Machine-learning estimates, not calculations

According to ML-predicted r2SCAN+rVV10, CoAl(110)/SiO2(110) (rutile type) (remark: this method failed a lab check: a work of adhesion's change between two substrates) has a W_sep of 1.13 J/m².
At the ML-predicted r2SCAN+rVV10 level, Pd2Si(0001) on Nb3Sn(111) shows a W_sep of 3.8 J/m².
At the ML-predicted r2SCAN+rVV10 level, Hf2Si(001) on PbS(100) (remark: this method failed a lab check: work of separation) shows a W_sep of 2.93 J/m².
According to ML-predicted r2SCAN+rVV10, Ce(001)/FeB-structured ZrSi(210) (remark: this method has passed no lab check, and failed one on pairs that react) has a W_sep of 2.32 J/m².
According to ML-predicted r2SCAN+rVV10, Al(111) on Ti5Te4(100) has a W_sep of 0.58 J/m².
At the ML-predicted r2SCAN+rVV10 level, MnGa(001) on MoSi2(001) shows a W_sep of 3.55 J/m².
According to ML-predicted r2SCAN+rVV10, YF3(101) on Bi2Te3(0001) has a W_sep of 0.22 J/m².
According to ML-predicted r2SCAN+rVV10, ZnSe(110) on CaPtF6(01-12) has a W_sep of 0.54 J/m².
At the ML-predicted r2SCAN+rVV10 level, Nb5Si3(101) on Ti3AlC(111) shows a W_sep of 4.51 J/m².
At the ML-predicted r2SCAN+rVV10 level, K2PtS2(011) on Bi2Se3(0001) shows a W_sep of 0.34 J/m².
At the ML-predicted r2SCAN+rVV10 level, C2/m Sb2AsS2(20-1) on F-43m SiGe(110) shows a W_sep of 0.87 J/m².
At the ML-predicted r2SCAN+rVV10 level, Pb(111) on hexagonal Co(10-11) shows a W_sep of 2.45 J/m².